Machine-learning estimates, not calculations

Q: What does ML-predicted r²SCAN+rVV10 give for a cubic YMg(110)/orthorhombic perovskite YScO3(100) junction (remark: this method failed a lab check: work of separation)?
A: The interfacial work of separation is 1.98 J/m^2.

Q: What does ML-predicted r²SCAN+rVV10 give for a MgCu2-type YNi2(100)/tetragonal Pt2Si(101) junction?
A: The interfacial work of separation is 3.21 J/m^2.

Task: estimate the ML-predicted r²SCAN+rVV10 result for a fcc Cu(111)/α-Ga(001) junction.
Answer: interfacial work of separation 2.49 J/m^2

Q: What does ML-predicted r²SCAN+rVV10 give for a hexagonal Hf(0001)/MgCu2-type HfMo2(110) junction?
A: The interfacial work of separation is 4.3 J/m^2.